Approximate values from a learned model for known or invented materials (not simulated directly)

Task: estimate the ML-r²SCAN result for CaCuGe<sub>3</sub> (P2/m).
Answer: ħω of the lowest plasmon 15 eV

Q: What does ML-r²SCAN give for ScMg<sub>2</sub>HfAg<sub>2</sub>Au<sub>2</sub> (P-4m2)?
A: The ħω of the lowest plasmon is 12 eV.